Output of a DFT surrogate for real and hypothetical materials (not calculations).

When the (100) surface of Y3Au3Ge8 (space group Immm) is calculated with ML-GGA-PBEsol, the surface energy is 0.80 J/m². When a (100)-oriented surface of K2SiSb2 (space group Ibam) is calculated with ML-r²SCAN, the surface energy is 0.18 J/m². We ran ML-r²SCAN+D4 on a (111)-oriented surface of C2OPSeF (space group P-1) and found that its surface energy is 0.10 J/m². When the (10-2) surface of SrMgP2O7 (space group P21/c) is calculated with ML-r²SCAN, the surface energy is 0.71 J/m². When a (321)-oriented surface of palladium cobalt arsenide Pd5CoAs2 (space group I4/mcm) is calculated with ML-r²SCAN, the surface energy is 1.07 J/m². When the (100) surface of Rb3Ca2PaS6 (space group C2/m) is calculated with ML-r²SCAN+rVV10, the surface energy is 0.47 J/m². We ran ML-r²SCAN on a (010)-oriented surface of hafnium boride Hf2B (space group Pnma) and found that its surface energy is 2.19 J/m². We ran ML-r²SCAN on a (001)-oriented surface of HfIr intermetallic (space group P4/mmm) and found that its surface energy is 2.35 J/m². We ran ML-r²SCAN+rVV10 on a (110)-oriented surface of sodium lead scandium sulfide NaPbScS4 (space group Imma) and found that its surface energy is 0.48 J/m². When a (010)-oriented surface of TiNa2TeO6 (space group P2_1/c) is calculated with ML-r²SCAN, the surface energy is 1.27 J/m². We ran ML-r²SCAN+rVV10 on the (001) surface of MgIn2SiN4 (space group I-42m) and found that its surface energy is 2.47 J/m². When a (10-12)-oriented surface of Ca5GeP2 (space group P6_3/mmc) is calculated with ML-r²SCAN, the surface energy is 0.75 J/m².